Estimated by a model fitted to DFT

The Ni_Hf-V_O complex in polar orthorhombic HfO2 was studied in ML-predicted HSE06, where its binding energy (positive if they attract) (Ni_Hf(-3) + v_O(-2) → Ni_Hf–v_O(-5)) equals 0.45 eV.
C substituting for Si with Ta on the C sublattice as its nearest neighbour in 4H-SiC [P63mc] was studied in ML-estimated HSE06 (remark: shallow levels aren't counted), where its E(+2/+1) − E_VBM equals 0.53 eV.
A complex of Au in place of one Si atom and a N atom at an interstitial site in silicon was studied in ML-predicted HSE06, where its association energy for Au_Si(0) + N_i(0) → Au_Si–N_i(0) equals 1.46 eV.
The Be_B-Cu_B pair in h-BN [P63/mmc] was studied in ML-estimated HSE06, where its fixed-charge binding energy (q = -1) equals 0.66 eV.